Ca3Au on AlGaSb2(110)
functional: ML-r2SCAN
interface energy: -1.15 J/m²

ZnWO3 in P4bm, #100
functional: ML-r2SCAN+U
remark: without LO-TO splitting
highest zone-center phonon frequency: 789 cm⁻¹

Y2SbO2 in I4/mmm
functional: ML-PBEsol
predicted band gap: 0.00 eV

BaCo2O3 in I4_1/amd, #141, temp. 300 K
functional: ML-r2SCAN
isotopically pure lattice thermal conductivity: 2.66 W/(m K)

HfSc5Pt3Au5 in P-62m
functional: ML-r2SCAN
plasma frequency: 3.24 eV

RbBeAsO4 in P2_1/m, #11
functional: ML-r2SCAN
mean electron effective mass: 0.56 electron masses

Cu6TaNbS8 in P2_1/c, #14
functional: ML-rev-vdW-DF2
predicted band gap: 1.56 eV

a-ZrO2 with a crystalline Ru3Ba metal gate
functional: ML-r2SCAN
remark: a learned potential made the glass
unrelaxed work of separation: 2.61 J/m²

magnesium hydroxyfluoride (Mg(OH)F) in Pc, #7
functional: ML-r2SCAN
bulk modulus: 80 GPa

zirconium (Zr) in P6/mmm, #191, dilute limit of Au doping
functional: ML-r2SCAN
heat of solution from its element: -0.76 eV

KFeBeF5 in Cmcm, #63
functional: ML-HSE06
predicted band gap: 4.27 eV

Fe2CuGe2 in Pnma, (101) surface
functional: ML-r2SCAN
surface energy: 1.35 J/m²

Cu16MgZn7Sn8Se32 in P3m1, (11-20) surface
functional: ML-r2SCAN
surface energy: 0.38 J/m²

Ru(10-11)/single-layer MoSSe (S side down)
functional: ML-r2SCAN+rVV10
unrelaxed work of separation: 1.85 J/m²

amorphous Mo51Ba49 oxynitride with 50% N
functional: ML-r2SCAN
remark: a learned potential made the glass
static dielectric constant: 14.5

Mg2Ge5O12 (10-1) in P-1, #2
functional: ML-r2SCAN
ionization potential: 7.25 eV

LaGaO3/LaScO3 interface grown on NdScO3(001)
functional: an ML model of a dielectric-dependent hybrid + SOC
remark: this method failed a lab check
electron barrier from the first layer into the second: 0.76 eV

potassium lutetium sulfide (KLuS2) in P2_1/c, #14
functional: ML-r2SCAN
predicted band gap: 2.89 eV

MgNbOsAl in F-43m, #216, vacancy on the Nb sublattice
functional: ML-r2SCAN with HSE06 band edges
remark: further charges may be stable
transition level above valence band (0/-1): 0.13 eV

scheelite-type SrZnF4(101) deposited on orthorhombic InGaN2(010) [wurtzite (10-10)]
functional: ML-r2SCAN+rVV10
remark: this method failed a lab check
work of separation: 1.56 J/m²

Na2La5CBr13 in P1
functional: ML-r2SCAN+rVV10
hole mass: 8.9 m_e

Cr2GeO4 in Fddd, #70, (Cr_Ge + Ge_Cr) defect complex, charge: 0
functional: ML-r2SCAN+U
energy to exchange two nearby atoms: 3.04 eV

monoclinic Ga4GeO8(20-1) on top of rhombohedral CaSnF6(11-20)
functional: ML-r2SCAN+rVV10 with HSE06 band edges
valence offset (film less substrate): 2.65 eV

silicon lanthanum oxide glass (La/(Si+La) = 0.31)
functional: ML-r2SCAN+rVV10
remark: a learned potential made the glass
Young's modulus: 70 GPa

a-HfO2 with a Pt3Cu metal gate
functional: ML-r2SCAN
remark: a learned potential made the glass; this method failed a lab check
effective work function: 4.93 eV

Zn7GeN6 in Pbcn, #60
functional: ML-r2SCAN
hole mass: 1.18 m_e

a-Al0.9Be0.1O1.45 gate dielectric on GaN
functional: ML-r2SCAN with hybrid band edges
remark: a learned potential made the glass; this method failed a lab check
electron barrier: 2.63 eV

amorphous Mo53Zn29Li10Al8 oxide
functional: ML-r2SCAN
remark: a learned potential made the glass
static dielectric constant: 12.0

Fm-3m CaF2(110) on C2/m ZnV2O6(001)
functional: ML-r2SCAN+rVV10 with HSE06 band edges
valence offset (film less substrate): -2.44 eV

Fm-3m Cu(100) on I-42d CuBS2(110)
functional: ML-r2SCAN+rVV10
remark: this method failed a lab check
work of separation: 1.23 J/m²

MoSi2(110)/single-layer MoTe2
functional: ML-r2SCAN+rVV10
unrelaxed work of separation: 0.92 J/m²

monolayer BiOBr on AuIn2(111)
functional: ML-r2SCAN+rVV10
unrelaxed work of separation: 0.28 J/m²